# Properties predicted by machine learning for possibly hypothetical materials

ML-r²SCAN gives Cr4 Sc3 Y1 (P4/mmm, no. 123) an elastic stiffness C66 of 39.7 GPa.